Approximate values from a learned model for materials that may not exist (not simulated directly):

At the ML-DFT (r2SCAN) level, the (01-12) surface plane of ScAlO₃ (scandium aluminate) (R-3) shows a predicted electronic band gap of the surface of 4.3 eV.